AgCuO4Sc2 in P-6m2, neutral O-site vacancy (VO), in the oxygen-rich limit
functional: ML-r2SCAN
unrelaxed formation energy E_f: 5.8 eV

Ca8AuSb5 in I-4
functional: ML-r2SCAN+rVV10
vl: 4.02 km s⁻¹